Machine-learning estimates, not calculations

* I4/mmm Bi2O2Se(101) on P-3m1 BaMg2P2(0001): ML-r2SCAN+rVV10 work of separation 0.99 J/m²
* hexagonal SrPd₅ (10-10)/rhombohedral CdCN₂ (01-12): ML-r2SCAN+rVV10 (remark: this method failed a lab check: work of separation) work of separation 1.14 J/m²
* cubic HoS (100)/cubic YB₁₂ (111): ML-r2SCAN+rVV10 work of separation 2.3 J/m²
* orthorhombic TiSi (110)/rhombohedral ScBO₃ (10-14): ML-r2SCAN+rVV10 (remark: this method failed a lab check: work of separation) work of separation 1.25 J/m²